crystal & space group & system & theory & remark & result \\
\hline
Co on α-Ga2O3(0001) & - & - & ML-DFT-r2SCAN & - & interface energy per unit area 2.5 J/m^2 \\
amorphous Ga7Ge32Te24Se37 (at.%) & - & - & ML-DFT-HSE06 & a learned potential made the glass & predicted bandgap energy with band tails omitted 1.6 eV \\
amorphous (La2O3)0.23(Y2O3)0.209(ZrO2)0.317(ZnO)0.245 & - & - & ML-r2SCAN with HSE06's shift & a learned potential made the glass; this method failed a lab check & predicted E_g (Tauc) 5.0 eV \\
Mg2PtO4 & Imma, no. 74 & - & ML-DFT-r2SCAN & - & high-frequency relative permittivity 4.4 \\
amorphous SiO2/HfO2 with an oxide layer of 75% Sc and 25% Te & - & - & ML-DFT-r2SCAN & a learned potential made the glass; this method failed a lab check; the HfO2 is largely crystalline & ΔVt -0.28 V \\
amorphous SiO2/HfO2 with a mixed-oxide dipole layer (75% Ba, 25% Tl) & - & - & ML-DFT-r2SCAN & a learned potential made the glass; this method failed a lab check; the HfO2 is largely crystalline & ΔVt -1.33 V \\
Zn3Fe2Ag6Pd4Au3 & C2/m, no. 12 & - & ML-DFT-r2SCAN & - & predicted bandgap 0.0 eV \\
CaMnFeO4(121) surface & Imma, no. 74 & - & ML-DFT-r2SCAN & - & surface energy σ 0.9 J/m^2 \\
Zr7TcO16 & P1, no. 1 & - & ML-DFT-HSE06 & - & high-frequency relative permittivity 4.8 \\
Rh(001) in contact with corundum-type Al2O3(0001) & - & - & ML-r2SCAN+rVV10 with HSE06 band edges & - & n-type Schottky barrier 5.4 eV \\
Ca2FeAg3 & R-3m, no. 166 & - & ML-DFT-r2SCAN & - & formation energy from the elements -0.1 eV per atom \\
La5ZrAl4RhAu3 & P63/mmc, no. 194 & - & ML-DFT-r2SCAN & - & bulk elastic modulus 75 GPa \\
W(110) in contact with BiOCl(001) & - & - & ML-r2SCAN+rVV10 & this method failed a lab check & ideal work of separation 0.7 J/m^2 \\
Nb2SiAg6S2O8 & P-43n & Ag migration by the vacancy mechanism, charge: 1, path: the easiest & ML-HSE06 on a learned potential's paths & - & migration energy barrier 0.1 eV \\
Ir6Ga2B & Fm-3m & (331) surface & ML-RPBE & - & H adsorption energy (RPBE) -0.5 eV \\
PdSi contact to c-BN(001) & - & - & ML-DFT-r2SCAN & - & interface energy per unit area 3.9 J/m^2 \\